Learned estimates of DFT results for possibly hypothetical materials (not first-principles results).

Formula & Space group & Functional & Density [g/cm^3] \\
\hline
Mg2B4AsPd2Rh6 & P3m1, #156 & ML-DFT-r2SCAN & 8.74 \\